Estimated by a model fitted to DFT

[ML-r2SCAN+rVV10] cubic BaMoO3(100) on top of hexagonal Ru2B3(10-12): work per unit area to separate the interface into two free surfaces = 2.53 J/m2
[ML-r2SCAN+rVV10] rhombohedral PdCoO2(0001) on top of hexagonal Sc2O2S(0001) (remark: this method failed a lab check: work of separation): work per unit area to separate the interface into two free surfaces = 1.95 J/m2
[ML-r2SCAN+rVV10] Ir(111)/TaN-terminated ε-Fe2N-type Ta2N(10−11) interface (remark: this method has passed no lab check, and failed one on pairs that react): reversible work per unit area to separate the interface into two free surfaces = 3.93 J/m2
[ML-r2SCAN+rVV10] cubic Fe(100) on top of C15 ZrW2(110): work per unit area to separate the interface into two free surfaces = 4.65 J/m2
[ML-r2SCAN+rVV10] orthorhombic AuSn4(010) on top of cubic AuZn(110): work per unit area to separate the interface into two free surfaces = 1.27 J/m2
[ML-r2SCAN+rVV10] Cmmm BiTi8O7(010) on Cmce KO(111) (remark: this method failed a lab check: work of separation): work per unit area to separate the interface into two free surfaces = 0.5 J/m2
[ML-r2SCAN+rVV10] rhombohedral GeSb2Te4(0001) on top of orthorhombic Ag3PS4(010): work per unit area to separate the interface into two free surfaces = 0.29 J/m2
[ML-r2SCAN+rVV10] Al3Sc(111)/rock salt-type ZrC(110) interface (remark: this method has passed no lab check, and failed one on pairs that react): reversible work per unit area to separate the interface into two free surfaces = 3.76 J/m2
[ML-r2SCAN+rVV10] cubic LuRh2(100) on top of orthorhombic Cu2SnTe3(101): work per unit area to separate the interface into two free surfaces = 2.46 J/m2
[ML-r2SCAN+rVV10] CuAu(101) on TiSi2(001) (C54 structure) (remark: this method has passed no lab check, and failed one on pairs that react): reversible work per unit area to separate the interface into two free surfaces = 2.84 J/m2
[ML-r2SCAN+rVV10] Ir(001)/Mg-terminated cubic perovskite-type KMgF3(001) interface (remark: this method failed a lab check: a work of adhesion's change between two substrates): reversible work per unit area to separate the interface into two free surfaces = 0.62 J/m2
[ML-r2SCAN+rVV10] orthorhombic BiTi8O7(010) on top of bcc K(100): work per unit area to separate the interface into two free surfaces = 0.94 J/m2
[ML-r2SCAN+rVV10] R-3m PtCoO2(0001) on Pm-3m Pd3Sn(110): work per unit area to separate the interface into two free surfaces = 4.14 J/m2
[ML-r2SCAN+rVV10] Fm-3m Ag(111) on Ama2 Sr2SnS4(010) (remark: this method failed a lab check: work of separation): work per unit area to separate the interface into two free surfaces = 0.61 J/m2
[ML-r2SCAN+rVV10] tetragonal TiAl3(001) on top of hexagonal LaCu2(10-11): work per unit area to separate the interface into two free surfaces = 2.73 J/m2
[ML-r2SCAN+rVV10] tetragonal Ta2Se(001) on top of cubic LaS(100): work per unit area to separate the interface into two free surfaces = 0.87 J/m2
[ML-r2SCAN+rVV10] Fm-3m CoSi2(110) on Fm-3m ZrO2(110) (remark: this method failed a lab check: work of separation): work per unit area to separate the interface into two free surfaces = 1.75 J/m2
[ML-r2SCAN+rVV10] cubic ScPt3(111) on top of fcc Al(100): work per unit area to separate the interface into two free surfaces = 3.92 J/m2
[ML-r2SCAN+rVV10] orthorhombic YGe(001) on top of cubic Ir(110): work per unit area to separate the interface into two free surfaces = 3.97 J/m2
[ML-r2SCAN+rVV10] hexagonal MoC(10-10) on top of cubic MgAl2O4(110) (remark: this method failed a lab check: work of separation): work per unit area to separate the interface into two free surfaces = 1.46 J/m2
[ML-r2SCAN+rVV10] P6/mmm TiB2(0001) on R-3m Bi(0001): work per unit area to separate the interface into two free surfaces = 2 J/m2
[ML-r2SCAN+rVV10] P4/mbm Ta3B2(111) on P-62m Pt2Ge(10-10): work per unit area to separate the interface into two free surfaces = 4.5 J/m2
[ML-r2SCAN+rVV10] trigonal SiTe2(0001) on top of rhombohedral MgCN2(11-20) (remark: this method failed a lab check: work of separation): work per unit area to separate the interface into two free surfaces = 0.27 J/m2
[ML-r2SCAN+rVV10] hcp Tl(10-10) on top of hexagonal CdSe(11-20) (remark: this method failed a lab check: work of separation): work per unit area to separate the interface into two free surfaces = 0.42 J/m2
[ML-r2SCAN+rVV10] orthorhombic CaTi2O4(010) on top of orthorhombic ScAlN2(100) [wurtzite (11-20)] (remark: this method failed a lab check: work of separation): work per unit area to separate the interface into two free surfaces = 2.52 J/m2
[ML-r2SCAN+rVV10] tetragonal Ca2ZnN2(110) on top of cubic Ge(110): work per unit area to separate the interface into two free surfaces = 1.4 J/m2
[ML-r2SCAN+rVV10] hcp Os(10-10) on top of orthorhombic ScGe(001): work per unit area to separate the interface into two free surfaces = 3.56 J/m2
[ML-r2SCAN+rVV10] c-BN(100) on top of orthorhombic TlF(100): work per unit area to separate the interface into two free surfaces = 0.62 J/m2
[ML-r2SCAN+rVV10] orthorhombic MoO3(100) on top of monoclinic BiO2(100): work per unit area to separate the interface into two free surfaces = 0.24 J/m2
[ML-r2SCAN+rVV10] bcc Na(100) on top of A15 Cr3Si(100): work per unit area to separate the interface into two free surfaces = 1.27 J/m2
[ML-r2SCAN+rVV10] cubic ZrRh3(111) on top of tetragonal InBi(102): work per unit area to separate the interface into two free surfaces = 2.46 J/m2
[ML-r2SCAN+rVV10] vacancy-ordered double perovskite Cs2ZrCl6(110) on top of cubic Bi2Sn2O7(110): work per unit area to separate the interface into two free surfaces = 0.39 J/m2